# A fitted model's guesses for materials that may not exist (not calculations)

We ran ML-DFT-r2SCAN on a (311)-oriented Cu1 Ge2 Li1 surface (Fd-3m, cubic) and found that its work function is 3.98 eV.

When a hexagonal AgCoO2(10-12)/tetragonal CuInS2(101) junction is calculated with ML-r2SCAN+rVV10 (remark: this method failed a lab check), the work of separation is 1.42 J/m².

We ran ML-r2SCAN+rVV10 on a (01-15)-oriented Ba2 K3 P1 surface (R-3m, rhombohedral) and found that its work function is 2.21 eV.

We ran ML-r2SCAN with HSE06 band edges on MoNi3/InAs(001) (remark: this method failed a lab check) and found that its electron barrier is -0.33 eV.

When Cr1 Cu6 (Cmcm, orthorhombic) is calculated with ML-DFT-r2SCAN, the mean linear thermal expansion at 300 K is 15.4 ppm/K.

We ran ML-DFT-r2SCAN on Ca1 Cu2 In2 Ni1 Rh3 (P4/mmm, tetragonal) and found that its predicted band gap is 0.00 eV.

We ran ML-HSE06 on a learned potential's paths on interstitial phosphorus diffusion in Fe4 P12 Sr1 (Im-3, cubic) (ion charge: 2, path: the easiest) and found that its migration barrier is 1.16 eV.

We ran ML-DFT-r2SCAN on Fe1 In1 Mg2 (P4/mmm, tetragonal) and found that its phonon-limited resistivity at 300 K is 19.5 μΩ cm.

We ran ML-DFT-r2SCAN on Ac1 La7 Ni4 Ru4 (P4/mmm, tetragonal) and found that its phonon-limited resistivity at 300 K is 52 μΩ cm.

We ran ML-DFT-r2SCAN on ordered LiTa0.125Nb0.875O3 (R3, rhombohedral) and found that its hole mass is 4.7 m_e.

We ran ML-DFT-HSE06 on a titanium-on-aluminum substitution in ordered AgAlTe0.5S1.5 (C2, monoclinic) (remark: further charges may be stable) and found that its transition level above valence band (+1/0) is 1.07 eV.

When the Y0.5Bi0.5ScO3/PbTiO3 interface on a (001) Sr0.5Ca0.5Zr0.5Ti0.5O3 substrate is calculated with an ML model of a dielectric-dependent hybrid+SOC (remark: this method failed a lab check), the hole barrier from the first layer into the second is -0.20 eV.

When a bcc Li(100)/C15 ZrW2(100) junction is calculated with ML-r2SCAN+rVV10 (remark: this method failed a lab check), the work of separation is 2.45 J/m².

We ran ML-DFT-r2SCAN on Nb3In/ZnSe(110) and found that its interface energy is 0.60 J/m².

We ran ML-DFT-r2SCAN on Ba1 Mg1 O5 Y2 (Pnma, orthorhombic) and found that its mean linear thermal expansion at 300 K is 10.5 ppm/K.

When As3 Fe2 O18 P3 (Pmmm, orthorhombic) is calculated with ML-r2SCAN+U, the hole mass is 3.9 m_e.